Estimates for ideal, clean interfaces

Im-3m Li(110) on I-43m Pd16S7(110) | ML-r²SCAN+rVV10 | interface separation energy 2.72 J/m2
Mg(0001) covered by TiAl(110) | ML-r²SCAN+rVV10 | interface separation energy 2.01 J/m2
Al-terminated Ti2AlC(0001) with a Hf(0001) overlayer | ML-r²SCAN+rVV10 (remark: this method has passed no lab check, and failed one on pairs that react) | work of interfacial separation per unit area 3.53 J/m2
Cs2GeF6(111) covered by InSe(0001) (P63/mmc) | ML-r²SCAN+rVV10 | interface separation energy 0.15 J/m2
C2/c Cu6Sn5(001) on Pm-3m Cu3Au(110) | ML-r²SCAN+rVV10 | interface separation energy 2.69 J/m2
I4/m Ba2CaWO6(110) on P4/nmm AgLaOS(001) | ML-r²SCAN+rVV10 | interface separation energy 1.36 J/m2
Fm-3m Pb(100) on P-3m1 Ge2As2Te5(0001) | ML-r²SCAN+rVV10 (remark: this method failed a lab check: work of separation) | interface separation energy 0.51 J/m2
Ag2F(01-11) covered by Mo2N(101) | ML-r²SCAN+rVV10 | interface separation energy 3.08 J/m2
ZnCN2(110) covered by SrH2(100) | ML-r²SCAN+rVV10 | interface separation energy 0.72 J/m2
cubic La(111) covered by HfMo2(100) | ML-r²SCAN+rVV10 | interface separation energy 3.12 J/m2
Zr(0001) on B-ended ScB2(11−21) (aluminium diboride structure) | ML-r²SCAN+rVV10 (remark: this method has passed no lab check, and failed one on pairs that react) | work of interfacial separation per unit area 4.96 J/m2
Tc(10-10) covered by HfN(100) | ML-r²SCAN+rVV10 | interface separation energy 3.56 J/m2
PbS(100) covered by PmPo(100) | ML-r²SCAN+rVV10 (remark: this method failed a lab check: work of separation) | interface separation energy 0.8 J/m2
K2SO4(001) covered by V6Si5(110) | ML-r²SCAN+rVV10 (remark: this method failed a lab check: work of separation) | interface separation energy 0.23 J/m2
P4/mmm FePt(100) on P63mc ZnO(11-20) | ML-r²SCAN+rVV10 (remark: this method failed a lab check: work of separation) | interface separation energy 1.63 J/m2
I4/mmm Ba4As2O(001) on I41/a AgTcO4(001) | ML-r²SCAN+rVV10 | interface separation energy 0.84 J/m2